Approximate values from a learned model for real and hypothetical materials (not first-principles results):

1. As6OsI10 (space group P-1): ML-r²SCAN+rVV10 rigidity modulus 9.1 GPa
2. Ra7MgRu16O48 (space group P31m): ML-r²SCAN rigidity modulus 34.3 GPa
3. RuPtGaAl (space group F-43m): ML-r²SCAN rigidity modulus 85 GPa
4. C13H13NOSe (space group P-1): ML-r²SCAN+rVV10 rigidity modulus 5.0 GPa
5. Li2Sr2O3 (space group R-3m): ML-r²SCAN rigidity modulus 54 GPa
6. Hf3Rh4Zn (space group R-3m): ML-r²SCAN rigidity modulus 29.5 GPa
7. ErCuP2Se6 (space group P-31c): ML-r²SCAN+rVV10 rigidity modulus 14.9 GPa
8. Ba2AlGa2GeIr2Pt2 (space group P-1): ML-r²SCAN+rVV10 rigidity modulus 31.7 GPa
9. VCr2Si6 (space group C222): ML-GGA-PBEsol rigidity modulus 166 GPa
10. PtAs2 (space group Pnnm): ML-r²SCAN rigidity modulus 86 GPa
11. WGe (space group Pnma): ML-r²SCAN+rVV10 rigidity modulus 104 GPa
12. NdGd3Po3TeF4 (space group P-1): ML-r²SCAN rigidity modulus 27.4 GPa
13. BaNi4Sn12 (space group Im-3): ML-r²SCAN rigidity modulus 26.3 GPa
14. LaCu8 (space group I4/mmm): ML-r²SCAN rigidity modulus 28.2 GPa
15. YRuRhP2 (space group I-4m2): ML-r²SCAN rigidity modulus 97 GPa
16. Mg2Ga6Y (space group Imm2): ML-r²SCAN rigidity modulus 28.1 GPa
17. Al10Ga2IrRu5 (space group P4/mmm): ML-r²SCAN rigidity modulus 104 GPa
18. Sc3Hf2Co2Ni4Au2Sb3 (space group I-4m2): ML-r²SCAN+rVV10 rigidity modulus 69 GPa
19. ErRhC (space group Cmmm): ML-GGA-PBEsol rigidity modulus 58 GPa
20. AgInSiTe4 (space group P2221): ML-r²SCAN+rVV10 rigidity modulus 15.4 GPa
21. NaEuY3ScAs5 (space group P3m1): ML-r²SCAN rigidity modulus 42.1 GPa
22. HfCo4In6 (space group I-42m): ML-r²SCAN rigidity modulus 47.5 GPa
23. Y3Zn3RhCuAg (space group P-6): ML-r²SCAN rigidity modulus 26.4 GPa
24. Mg4GeSe6 (space group Cc): ML-r²SCAN+rVV10 rigidity modulus 16.2 GPa